Machine-learning estimates for possibly hypothetical materials (not calculations)

formula  symmetry  system  functional  remark  result
Rb2SeCl6  No. 225  -  ML-r2SCAN and r2SCAN+rVV10  -  static relative permittivity 7.0
BeGaPSe  No. 160  gallium antisite on the selenium site (Ga_Se)  ML-HSE06  further charges may be stable  charge-state transition level (-/0) referenced to the VBM 1.30 eV
Mg4As2Se  No. 63  -  ML-r2SCAN  -  estimated E_g 1.40 eV
film of In5Cl9(01-12) on hexagonal MoS2(0001)  -  -  ML-r2SCAN+rVV10 with HSE06 band edges  -  valence band discontinuity ΔE_v (positive if higher in In5Cl9) -1.62 eV
RuMg  Pm-3m  -  ML-r2SCAN  -  shear modulus G 60 GPa
melt-quenched amorphous In0.75Sr0.25O1.38  -  -  ML-r2SCAN  a learned potential made the glass  static relative permittivity ε_r 14.9
Zr2IrPd5  No. 123  -  ML-r2SCAN  -  bulk elastic modulus 202 GPa
NbFeSb(110)/ZrCoBi(100) junction  -  -  ML-r2SCAN+rVV10  this method failed a lab check  W_sep 3.09 J m-2
melt-quenched amorphous silicon aluminum oxynitride (Si0.71Al0.29O0.443N0.941)  -  -  ML-r2SCAN with HSE06's shift  a learned potential made the glass; this method failed a lab check  estimated Tauc-plot optical bandgap 4.88 eV
Pa2ZrN3 (10-12)  No. 164  -  ML-RPBE  -  energy of adsorption of NH (GGA-RPBE) -0.83 eV
In0.25Al0.625Ga0.125Sb/HgxCd1−xTe (x = 0.6875) grown on GaSb(110)  -  -  ML-HSE06 + spin-orbit coupling  this method failed a lab check  conduction band discontinuity ΔE_c (positive if higher in Hg0.6875Cd0.3125Te) -0.93 eV
melt-quenched amorphous Mg0.74Si0.12In0.07Hf0.07O1.23  -  -  ML-r2SCAN  a learned potential made the glass  static relative permittivity ε_r 10.8
InxGa1−xAs (x = 0.375)/AlAs grown on GaAs(110)  -  -  ML-HSE06 + spin-orbit coupling  this method failed a lab check  conduction band discontinuity ΔE_c (positive if higher in AlAs) 0.36 eV
β-Al0.5In0.25Ga1.25O3/β-AlIn0.25Ga0.75O3 on β-Ga2O3(010)  -  -  an ML model of a dielectric-dependent hybrid + spin-orbit coupling  this method failed a lab check  valence band discontinuity ΔE_v (positive if higher in β-Al0.5In0.25Ga1.25O3) 0.18 eV
CaTiF6 (calcium hexafluorotitanate)  No. 139  -  ML-r2SCAN  -  hole mass 4.4 m₀
MnMoO4 (manganese molybdate)  No. 15  -  ML-r2SCAN+U  -  electron effective mass 3.4 m₀
AgCu2Si2 (103)  No. 139  -  an ML model of the study of adsorption in HSE06+D4 (starting from r2SCAN's structures)  -  adsorption energy E_ads of CO calculated using HSE06 with the D4 dispersion correction -0.65 eV
GaCrS3  C2/c  neutral S vacancy, S-rich  ML-r2SCAN  -  E_f 2.66 eV
NiGe4N6  P42/mnm  -  ML-r2SCAN  without LO-TO splitting  highest Γ-point phonon frequency 915 cm-1
Sm2HfS5  C2/m  (001) surface  ML-r2SCAN+rVV10  -  specific surface energy 0.64 J m-2
crystalline WVN2 in contact with a-HfO2  -  -  ML-r2SCAN  a learned potential made the glass; this method failed a lab check  EWF 3.91 eV
melt-quenched amorphous silicon magnesium oxynitride (Si0.58Mg0.42O1.354N0.15)  -  -  ML-r2SCAN with HSE06's shift  a learned potential made the glass; this method failed a lab check  estimated Tauc-plot optical bandgap 5.68 eV
CaHfTeO6  No. 163  -  ML-HSE06  -  optical permittivity ε_opt 3.33
NbCo (111)  No. 221  -  ML-r2SCAN  -  vacuum work function 3.74 eV